formula; method; remark; barrier height ΦBn [eV]
CuTe(001) (Pmmn)/PbS(111) (Fm-3m); ML-r2SCAN+rVV10 with HSE06 band edges; this method failed a lab check; 0.66
Ta2AlC(0001) (P6_3/mmc)/ZnSiO3(100) (C2/c); ML-r2SCAN+rVV10 with HSE06 band edges; this method failed a lab check; 0.94
Fm-3m Ir(100) on P213 RuSi(110); ML-r2SCAN+rVV10 with HSE06 band edges; this method failed a lab check; 0.49
Sc5Si3(10-10) (P6_3/mcm)/GeSb2Te4(0001) (R-3m); ML-r2SCAN+rVV10 with HSE06 band edges; this method failed a lab check; 0.00
TaIr3(111) (Pm-3m)/BaMg2P2(0001) (P-3m1); ML-r2SCAN+rVV10 with HSE06 band edges; this method failed a lab check; 0.14
P6/mmm ThIr5(0001) on P63/mmc CaIn2P2(10-10), fit 2; ML-r2SCAN+rVV10 with HSE06 band edges; this method failed a lab check; 1.36
Cu3Al(001) (Pmmn)/Sr2Si(001) (Pnma); ML-r2SCAN+rVV10 with HSE06 band edges; this method failed a lab check; 0.42
Zr3Te(110) (I-4)/RuAl2(111) (Fddd); ML-r2SCAN+rVV10 with HSE06 band edges; this method failed a lab check; 0.74
TaB2(0001) (P6/mmm)/CaCO3(0001) (R-3c); ML-r2SCAN+rVV10 with HSE06 band edges; this method failed a lab check; 3.01
FeNi3(110) (Pm-3m)/CaBr2(110) (Pnnm); ML-r2SCAN+rVV10 with HSE06 band edges; this method failed a lab check; 2.37
Pa-3 PdSb2(100) on R3m GeTe(11-20); ML-r2SCAN+rVV10 with HSE06 band edges; this method failed a lab check; 0.74
Ti3Al(0001) (P6_3/mmc)/AgGaS2(101) (I-42d); ML-r2SCAN+rVV10 with HSE06 band edges; this method failed a lab check; 0.59
Cu(110) (Fm-3m)/BaZnO2(01-12) (P3_121); ML-r2SCAN+rVV10 with HSE06 band edges; this method failed a lab check; 1.45
YB12(111) (Fm-3m)/ZnTiO3(100) (C2/c); ML-r2SCAN+rVV10 with HSE06 band edges; this method failed a lab check; 1.27
P63/mmc C(0001) on P31c Si3N4(10-10); ML-r2SCAN+rVV10 with HSE06 band edges; this method failed a lab check; 4.54
Ag(100) (Fm-3m)/Ag2O(100) (Pn-3m); ML-r2SCAN+rVV10 with HSE06 band edges; this method failed a lab check; 0.14
HoTl(110) (Pm-3m)/CaMg2As2(10-11) (P-3m1), fit 2; ML-r2SCAN+rVV10 with HSE06 band edges; "this method failed a lab check; 4f levels left out"; 0.58
TaO2(101) (P4_2/mnm)/SnTe(100) (Fm-3m); ML-r2SCAN+rVV10 with HSE06 band edges; this method failed a lab check; -0.04
TiN(100) (Fm-3m)/AlAs(100) (F-43m); ML-r2SCAN+rVV10 with HSE06 band edges; this method failed a lab check; 1.01
NiB(010) (Cmcm)/BaS3(001) (P-42_1m); ML-r2SCAN+rVV10 with HSE06 band edges; this method failed a lab check; 0.93
WN(10-10) (P-6m2)/CuGaO2(01-12) (R-3m); ML-r2SCAN+rVV10 with HSE06 band edges; this method failed a lab check; 1.07
VTc(110) (Pm-3m)/AgAlTe2(101) (I-42d); ML-r2SCAN+rVV10 with HSE06 band edges; this method failed a lab check; 1.12
Fe3C(110) (Pnma)/SrS(100) (Fm-3m); ML-r2SCAN+rVV10 with HSE06 band edges; this method failed a lab check; 0.94
Cmcm Hf3AlN(001) on Pa-3 MgTe2(100); ML-r2SCAN+rVV10 with HSE06 band edges; this method failed a lab check; 0.78
Pt(111) (Fm-3m)/Na2S5(110) (Pnma); ML-r2SCAN+rVV10 with HSE06 band edges; this method failed a lab check; 1.74
LaZn5(0001) (P6/mmm)/NaCl(100) (Fm-3m), fit 2; ML-r2SCAN+rVV10 with HSE06 band edges; this method failed a lab check; 2.24
P63/mmc NiSb(10-11) on Ama2 Sr2GeSe4(010); ML-r2SCAN+rVV10 with HSE06 band edges; this method failed a lab check; 0.90
P63/mmc NiAs(10-10) on F-43m BeTe(110); ML-r2SCAN+rVV10 with HSE06 band edges; this method failed a lab check; 1.59
Pnma PtSi(100) on P42/nmc ZrO2(001); ML-r2SCAN+rVV10 with HSE06 band edges; this method failed a lab check; 1.19
ZrSi2(010) (Cmcm)/AlF3(01-12) (R-3c); ML-r2SCAN+rVV10 with HSE06 band edges; this method failed a lab check; 2.84
Nb3Pt(100) (Pm-3n)/Ag2ZnSiS4(010) (Pc); ML-r2SCAN+rVV10 with HSE06 band edges; this method failed a lab check; 1.19
Mo2C(101) (Pbcn)/Cu2CdSiSe4(010) (Pmn2_1); ML-r2SCAN+rVV10 with HSE06 band edges; this method failed a lab check; 0.61